Machine-learning estimates, not calculations

Q: What does ML-predicted HSE06 give for Si occupying one Al site in the first coordination shell of Ta substituting for Al in α-Al2O3 (remark: shallow levels aren't counted)?
A: The +3/+2 charge-state transition energy above the VBM is 4.23 eV.

Q: What does ML-predicted HSE06 give for Na substituting for Hf next to a C atom at an interstitial site in monoclinic HfO2 (remark: shallow levels aren't counted)?
A: The +3/+1 charge-state transition energy above the VBM is 0.68 eV.

Q: What does ML-predicted HSE06 give for a nearest-neighbor pair of a C_i interstitial and Ga on the Zn site in zinc-blende ZnS (remark: shallow levels aren't counted)?
A: The location of ε(+2/+1) above the valence band edge is 0.49 eV.

Task: estimate the ML-HSE06 result for Zr on the Y sublattice with substitutional C on the O site as its nearest neighbour in bixbyite Y2O3 (remark: shallow levels aren't counted).
Answer: transition level for +7/+5 relative to the VBM 1.88 eV

Q: What does estimated HSE06 give for W at a site normally held by B directly beside Mg on the B sublattice in BN (space group F-43m) (remark: shallow levels aren't counted)?
A: The ε(+2/+1) above the valence band maximum is 2.23 eV.

Q: What does ML-HSE06 give for a complex of substitutional Al on the Zr sublattice and an extra, interstitial Co atom in Hf0.5Zr0.5O2 in hafnia's polar orthorhombic form, with Hf and Zr in alternate (001) planes (remark: shallow levels aren't counted)?
A: The E(0/-1) − E_VBM is 4.41 eV.

Task: estimate the ML-HSE06 result for K at a site normally held by In with a single Be atom replacing In as its nearest neighbour in cubic In2O3 (remark: shallow levels aren't counted).
Answer: 0/-1 level relative to the VBM 1.03 eV

Q: What does ML-predicted HSE06 give for a complex of the Cr_i defect and Mg occupying one Zn site at nearest-neighbour separation in B4 ZnO (remark: shallow levels aren't counted)?
A: The +2/+1 thermodynamic level (from VBM) is 1.47 eV.

Q: What does ML-HSE06 give for the W vacancy immediately neighbouring the Ti_W substitutional defect in 2H-WS2 (space group P63/mmc) (remark: shallow levels aren't counted)?
A: The thermodynamic -1/-2 level above the valence band is 0.67 eV.

Q: What does ML-estimated HSE06 give for substitutional Cu on the Ga site immediately neighbouring La at a site normally held by Ga in wurtzite GaN (remark: shallow levels aren't counted)?
A: The +1/0 thermodynamic level (from VBM) is 0.33 eV.

Task: estimate the ML-estimated HSE06 result for a nearest-neighbor pair of a hydrogen interstitial and zirconium at a gallium site in zinc-blende GaAs (remark: shallow levels aren't counted).
Answer: (+2/0) level measured from the valence band maximum 0.39 eV

Q: What does ML-HSE06 give for the first-neighbour pair formed by the Hf-on-Ga substitution and the Nb_Ga substitutional defect in CuAu-I ordered InGaAs2 (space group P-4m2) (an ordered alloy) (remark: shallow levels aren't counted)?
A: The ε(+3/+1) referenced to the valence band edge is 0.05 eV.